Calculated results with some random noise added

Within approximate HSE06, Be on Si's site next to vanadium (V, which isn't a vacancy) on Si's site in 4H-SiC (P63mc) is found to have a (-/2-) thermodynamic transition level above the valence band edge of 2.09 eV.

The Zr_Hf–Zr_Hf center in monoclinic hafnium dioxide (P2_1/c, no. 14) was studied in approximate HSE06, where its (0/-) thermodynamic transition level above the valence band edge equals 5.25 eV.

The Sc_Al–N_i center in AlN (aluminium nitride) was studied in approximate HSE06, where its (2+/+) thermodynamic transition level above the valence band edge equals 1.36 eV.

Within approximate HSE06, W_Hf in HfZrO4 (hafnium zirconate) (Pc, no. 7) (ordered alloy phase) is found to have a (0/-) thermodynamic transition level above the valence band edge of 4.8 eV.